intermetallic Fe12CoRh3 (Pmma) / ML-r2SCAN / interband ε2 (0.5 eV): 58
AuCGeSn2 (I4mm) / ML-r2SCAN / interband ε2 (0.5 eV): 35
Cs2Cu5Se4 (Cmcm) / ML-r2SCAN / interband ε2 (0.5 eV): 4.4
intermetallic AgCuAl (P4/nmm) / ML-r2SCAN / interband ε2 (0.5 eV): 32
intermetallic Ni3PdTl4 (R3) / ML-r2SCAN / interband ε2 (0.5 eV): 88
lanthanum palladium arsenide (La3Pd9As2) (Immm) / ML-r2SCAN / interband ε2 (0.5 eV): 49
intermetallic Cu6Au2Y (C2/m) / ML-r2SCAN / interband ε2 (0.5 eV): 102
CeRhIn4Sb (P4/mmm) / ML-r²SCAN+rVV10 / interband ε2 (0.5 eV): 57